The (001) surface of SrY2Sn9 (P4/mmm) was studied in ML-r2SCAN, where its CO adsorption energy using the regularized-restored SCAN (r²SCAN) functional equals -0.74 eV. Within ML-RPBE, a (0001) slab of Co-Ni-Cu compound CoNi₃Cu (R3m) is found to have a nitrogen adsorption energy calculated with the RPBE functional of 0.38 eV. Within ML-r2SCAN, a (110) slab of thallium gold selenide TlAu₄Se₃ (P4/mmm) is found to have a nitrogen adsorption energy calculated with the r²SCAN functional of 2.25 eV. A (001) slab of copper iron sulfide Cu₄FeS₄ (I4̄2m) was studied in ML-RPBE, where its nitrogen adsorption energy calculated with the RPBE functional equals 1.93 eV. the (100) HfTiPd₂CN surface (P4̄m2) was studied in ML-r2SCAN, where its hydrogen adsorption energy calculated with the r²SCAN functional equals -0.70 eV. Within ML-RPBE, the (061) Nb₃GeN surface (Cmcm) is found to have a hydrogen adsorption energy calculated with the RPBE functional of -0.86 eV. The (001) surface of VFeB3 (Cmcm) was studied in an ML model of the study of adsorption in HSE06 (starting from r2SCAN's structures), where its adsorption energy E_ads of H at the HSE06 level equals -0.78 eV. Within ML-RPBE, a (21̄0) slab of mercury iridium oxide HgIrO₃ (P1̄) is found to have a CO adsorption energy (RPBE) of -1.52 eV. Within ML-RPBE, a (112̄1) slab of Sr-Sn-Al compound SrSn₂Al₃ (P6/mmm) is found to have an oxygen adsorption energy calculated with the RPBE functional of -1.58 eV. the (100) ordered Ta₀.₅Nb₂.₅C₂ surface (C2/m) was studied in ML-RPBE, where its CO adsorption energy (RPBE) equals -3.47 eV. A (112) slab of lead titanium oxide PbTiO₄ (I4₁/a) was studied in an ML model of the study of adsorption in HSE06 (starting from r2SCAN's structures), where its adsorption energy E_ads of H at the HSE06 level equals -1.92 eV. Within ML-r2SCAN, the (101̄1) SiAuGa₂ surface (P3̄m1) is found to have a hydrogen adsorption energy calculated with the r²SCAN functional of -0.19 eV. A (100) slab of Fe-Zn-Al compound Fe₃ZnAl₄ (Im3̄m) was studied in ML-RPBE, where its nitrogen adsorption energy calculated with the RPBE functional equals -1.02 eV. A (110) slab of barium promethium oxide Ba₅Pm₆O₁₄ (Cmc2₁) was studied in an ML model of the study of adsorption in HSE06 (starting from r2SCAN's structures), where its adsorption energy E_ads of OH calculated with the HSE06 hybrid functional equals 0.77 eV. A (010) slab of lead osmium oxide Pb₄Os₃O₁₄ (Pmn2₁) was studied in ML-RPBE, where its OH adsorption energy (RPBE) equals 1.21 eV. Within an ML model of the study of adsorption in HSE06 (starting from r2SCAN's structures), a (110) slab of sodium magnesium tin sulfide NaMgSn₂S₆ (C2/c) is found to have an adsorption energy E_ads of O at the HSE06 level of 1.74 eV.